These calculated values have been blurred a little, so none is exact.

Using approximate DFT-HSE06, we find that the E_bind (energy released on pairing) for E_F at midgap for the Sb-N pair (Sb_Si–N_i) in Si is 0.88 eV.
In this work, the E_bind (energy released on pairing) for F_O[+] + V_O[2+] ⇌ (F_O-V_O)[3+] for the F-vacancy pair (F_O–V_O) in theta-Al2O3 at the approximate PBE0 level is -0.9 eV.
Our approximate DFT-HSE06 estimate of the E_bind (energy released on pairing) for E_F at the CBM for the Te-C pair (Te_Si–C_i) in Si (remark: the host may rearrange around Te_Si–C_i(0)) is 1.33 eV.
The table lists the approximate DFT-r2SCAN E_bind (energy released on pairing) for Zr_Al[-] + N_i[-] ⇌ (Zr_Al-N_i)[2-] for the Zr-N pair (Zr_Al–N_i) in Al1 N1 as 3.1 eV.
For the E_bind (energy released on pairing) for C_O[-] + Mg_Al[-] ⇌ (C_O-Mg_Al)[2-] of the C-Mg pair (C_O–Mg_Al) in α-Al2O3, approximate DFT-HSE06 yields -0.3 eV.
[approximate PBE0] The E_bind (energy released on pairing) for Sb_Ge[+] + V_O[2+] ⇌ (Sb_Ge-V_O)[3+] for Sb on Ge's site next to a vacancy of O in rutile GeO2 (P42/mnm) is -1.3 eV.
We report the approximate DFT-HSE06 E_bind (energy released on pairing) for E_F at the CBM for the Nb-vacancy pair (Nb_W–V_W) in tungstenite (WS2) (P63/mmc) (remark: Nb_W–v_W(-3) may not be converged; v_W(-3) may not be converged) as -0.84 eV.
Next is the B-Si pair (B_Si–Si_Hf) in Hf1 O4 Si1 (I41/amd), where approximate DFT-r2SCAN puts the E_bind (energy released on pairing) for B_Si[0] + Si_Hf[0] ⇌ (B_Si-Si_Hf)[0] at 1.6 eV.
